# Neural-network predictions for real and hypothetical materials

[ML-r²SCAN] Ba2Nb9InRu3 (space group C2/m): Im ε_inter at ħω = 0.5 eV = 79
[ML-r²SCAN] TiZn₂In₂Ga₂C (space group P31m): Im ε_inter at ħω = 0.5 eV = 58
[ML-r²SCAN] WRuAl (space group Cmcm): Im ε_inter at ħω = 0.5 eV = 24.5
[ML-r2SCAN+rVV10] Ta₂CuSnWS₈ (space group P1̄): Im ε_inter at ħω = 0.5 eV = 7.7